Estimates, from a fitted model

For each compound: ML-estimated room-temperature thermal conductivity [W/(m K)]; ML-estimated average atomic volume [Å³]; ML-estimated bulk modulus [gigapascals]; ML-estimated polycrystalline shear modulus [GPa]; ML-estimated formation enthalpy [eV per atom]
Cs3Y2I8.28Br0.72 0.388 45 12.2 6.9 -1.76
Fe4GdB3O10 2.53 10.4 140 49.9 -2.32
Pd2NdIrO6 4.55 12.1 189 57 -1.55
Ge2Cl2O3 2.86 20 18.0 12.4 -1.59
Sc3Ti2Te6 1.35 26 47.5 30.8 -1.18
Al0.801Ni0.089B2 74 8.6 177 117 -0.15
Zn11Si19 10.8 17.8 79 45.3 0.01
Ge3N3.4874K0.2226O0.22 12.4 13.5 132 74 -0.30
LaLi3Sb2 2.43 23 43.6 32.8 -0.95
Zr2P 12.9 18.7 137 77 -1.22
Zn8Sn3Ge 26.8 20 60 28.7 -0.02
Pt3SSe2 7.5 19.7 118 31.2 -0.36
gallium monoiodide (GaI) 1.13 33 19.9 11.1 -0.43
ZnHfN2 6.9 12.2 187 91 -1.20
Y0.01Sr1.99Nb2O7 1.39 13.6 110 60 -3.19
TaSe1.29S0.71 8.2 21 48.0 28.1 -1.02